Estimates for ideal, clean interfaces

NdGa<sub>2</sub> (10-12)/Al (100) interface
functional: estimated r²SCAN+rVV10
work of interfacial separation: 1.99 J/m2

C2/m As2Te3(001) on Pnnm FeAs2(010)
functional: estimated r²SCAN+rVV10
work of interfacial separation: 0.54 J/m2

PrMg<sub>2</sub> (110)/CuInTe<sub>2</sub> (110) interface
functional: estimated r²SCAN+rVV10
remark: this method failed a lab check: work of separation
work of interfacial separation: 1.87 J/m2

C2/m TaSb2(001) on Pmmn Cu3Al(100)
functional: estimated r²SCAN+rVV10
work of interfacial separation: 2.79 J/m2